Predictions of a model fitted to DFT (not simulated directly):

Formula & Space group & System & Method & Remark & Result \\
\hline
VCo$_2$Zn$_5$ intermetallic & Immm & - & ML-r2SCAN & - & stiffness coefficient c$_{13}$ 87 GPa \\
Ca$_9$Sc$_2$Sn$_4$W$_3$O$_{27}$ & P$\bar{3}$m1 & - & ML-r2SCAN & - & binding energy of the hole polaron 232 meV \\
ordered Mg$_{0.5}$Hg$_{0.5}$SnS$_3$O$_{12}$(02$\bar{2}$1) & R3 & from the bulk band edges & ML-HSE06 & - & electron affinity (EA) 5.63 eV \\
BaCuBiTeSe$_2$ & Cmcm & - & ML-r²SCAN+rVV10 & - & energy difference between the first and second conduction bands 0.20 eV \\
MnZrSe3 & P-31c & - & ML-r²SCAN+rVV10 & - & estimated volume deformation potential of the minimum direct band gap 3.79 eV \\
CsBiSeO6 & P-1 & - & ML-r²SCAN shifted to the HSE06 gap & - & refractive index along the c axis at 589 nm 1.86 \\
Y(0001)/andalusite-structured Al$_2$SiO$_5$(001) stack & - & - & ML-r²SCAN+rVV10 & this method failed a lab check & adhesion energy W$_{ad}$ (capped at twice the metal's surface energy) 1.84 J/m^2 \\
CaInMoF6 & P3m1 & - & ML-r²SCAN+U & - & highest LO phonon frequency at Γ 533 cm⁻¹ \\
Na2CdBr4 & Pbam & - & ML-r²SCAN + SOC & - & spin splitting ΔE$_{VB}$ 0.00 meV \\
potassium rhodium neptunium oxide (K$_2$RhNp$_3$O$_{12}$) & P$\bar{1}$ & - & ML-r2SCAN & - & estimated minimum direct band gap 0.55 eV \\
C$_{22}$H$_{24}$As$_6$O$_{12}$Sr$_2$ & P$\bar{1}$ & - & ML-r²SCAN+rVV10 shifted to the HSE06 gap & - & real part of the complex refractive index at 589 nm 1.84 \\
barium gallium germanide (BaGa$_7$Ge$_2$) & Cmmm & - & ML-r2SCAN & - & DFT+SOC formation energy -0.17 eV per atom \\
scheelite-type LiBiMo$_2$O$_8$ & I$\bar{4}$ & - & ML-r2SCAN & - & v$_t$ 2.41 km s⁻¹ \\
Ag7ZnF12 & R-3 & - & ML-r2SCAN & - & Debye temperature from the mean phonon frequency 340 K \\
Os(0001) on LaGaO3(010) (orthorhombic perovskite structure) & - & - & ML-r²SCAN+rVV10 & - & vertical distance across the interface 1.97 Å \\
K2In3I5F30 & P3112 & - & ML-HSE06 & - & estimated direct band gap with SOC 4.36 eV \\